Estimates from a network trained on simulations for possibly hypothetical materials (not simulated directly):

[ML-r2SCAN+D3] amorphous Ge14Si13Se73 (remark: a learned potential made the glass): formation energy = -0.22 eV/atom
[ML-r2SCAN] Mg12.5Si12.5Al11.7Ta2.3O60.9 glass (remark: a learned potential made the glass): formation energy = -2.98 eV/atom
[ML-r2SCAN] amorphous Al68Sr18Sn14 oxide (remark: a learned potential made the glass): formation energy = -2.95 eV/atom
[ML-r2SCAN] Si18.9Al14.3Ti2.5O64.3 glass (remark: a learned potential made the glass): formation energy = -3.00 eV/atom
[ML-r2SCAN] amorphous Ta71Si22Ti7 oxide (remark: a learned potential made the glass): formation energy = -2.90 eV/atom
[ML-r2SCAN] Sr24.7Te15.3Ti2.6O51.7N5.7 glass (remark: a learned potential made the glass): formation energy = -2.29 eV/atom
[ML-r2SCAN] Al21.1Sr18.5Si3.4O57 glass (remark: a learned potential made the glass): formation energy = -3.18 eV/atom
[ML-r2SCAN] amorphous Al53Sb47 oxynitride with 36% N (remark: a learned potential made the glass): formation energy = -1.77 eV/atom
[ML-r2SCAN+D3] germanium-silicon-arsenic-selenium-sulfur glass (10 at.% Ge, 11 at.% Si, 38 at.% As, 5 at.% Se and 36 at.% S) (remark: a learned potential made the glass): formation energy = -0.19 eV/atom
[ML-r2SCAN+D3] germanium-silicon-antimony-tellurium glass (25 at.% Ge, 7 at.% Si, 29 at.% Sb and 39 at.% Te) (remark: a learned potential made the glass): formation energy = 0.06 eV/atom
[ML-r2SCAN] amorphous silicon yttrium oxynitride (Y/(Si+Y) = 0.03, N/(N+O) = 0.16) (remark: a learned potential made the glass): formation energy = -2.57 eV/atom
[ML-r2SCAN] amorphous Si35La34Ta31 oxynitride with 23% N (remark: a learned potential made the glass): formation energy = -2.76 eV/atom
[ML-r2SCAN+D3] silicon-arsenic-tellurium-sulfur glass (27 at.% Si, 9 at.% As, 17 at.% Te and 47 at.% S) (remark: a learned potential made the glass): formation energy = -0.40 eV/atom
[ML-r2SCAN] Si15.8La10.7Al5.5Y4.8O63.2 glass (remark: a learned potential made the glass): formation energy = -3.34 eV/atom
[ML-r2SCAN] Ta14.9Ge14.9Y4.1O51.5N14.5 glass (remark: a learned potential made the glass): formation energy = -2.25 eV/atom
[ML-r2SCAN] Ge32.2Mg1.7O66.1 glass (remark: a learned potential made the glass): formation energy = -2.13 eV/atom
[ML-r2SCAN] Si23.4Al11.3Sr5.7O39.9N19.7 glass (remark: a learned potential made the glass): formation energy = -2.37 eV/atom
[ML-r2SCAN] Al16.2La15Si7.3O61.5 glass (remark: a learned potential made the glass): formation energy = -3.36 eV/atom
[ML-r2SCAN] La32.9Si8.2O44.7N14.1 glass (remark: a learned potential made the glass): formation energy = -2.87 eV/atom
[ML-r2SCAN] Si27.8Mg8.3O63.9 glass (remark: a learned potential made the glass): formation energy = -2.91 eV/atom
[ML-r2SCAN] Si17.9Y14.7Ti3.2O64.2 glass (remark: a learned potential made the glass): formation energy = -3.31 eV/atom
[ML-r2SCAN] amorphous Si53La26Ta21 oxynitride with 34% N (remark: a learned potential made the glass): formation energy = -2.45 eV/atom
[ML-r2SCAN] Si23.6Al14.8Y1.6O36N24 glass (remark: a learned potential made the glass): formation energy = -2.20 eV/atom
[ML-r2SCAN] Ta16.4Si9.5Y5.7O68.5 glass (remark: a learned potential made the glass): formation energy = -3.08 eV/atom